Estimates for ideal, clean interfaces

[ML-r2SCAN+rVV10] ZrNi3(0001)/rhombohedral lanthanum aluminate (0001) stack (remark: this method failed a lab check: work of separation): work of separation = 1.6 J/m²
[ML-r2SCAN+rVV10] Ba2ZnAs2(010)/strontium chloride (110) stack: work of separation = 0.5 J/m²
[ML-r2SCAN+rVV10] Fm-3m Cs2SnCl6(100) on R-3 SbI3(10-11): work of separation = 0.2 J/m²
[ML-r2SCAN+rVV10] Mg3NF3(100)/indium monoselenide (0001) (P63/mmc) stack: work of separation = 0.3 J/m²
[ML-r2SCAN+rVV10] ZrGeTe4(010)/silver zinc tin sulfide (001) stack: work of separation = 0.3 J/m²
[ML-r2SCAN+rVV10] P-421c Pd4Se(110) on I-4 Cu2ZnSnS4(100) (remark: this method failed a lab check: work of separation): work of separation = 2.2 J/m²
[ML-r2SCAN+rVV10] Gd2BiO2(103)/Zr5Si3(10-11) stack: work of separation = 2.2 J/m²
[ML-r2SCAN+rVV10] Im-3m Nb(100) on Pm-3m TmTl(110): work of separation = 2.7 J/m²
[ML-r2SCAN+rVV10] P63mc CdSe(11-20) on Pbca ZnAs(100): work of separation = 0.6 J/m²
[ML-r2SCAN+rVV10] MgCu2(100)/NbGa3(001) stack: work of separation = 2.7 J/m²
[ML-r2SCAN+rVV10] tungsten disilicide (110)/zinc selenide (111)B stack (remark: this method failed a lab check: work of separation): work of separation = 1.2 J/m²
[ML-r2SCAN+rVV10] AgScSe2(10-10)/NdPdBi(110) stack: work of separation = 1.3 J/m²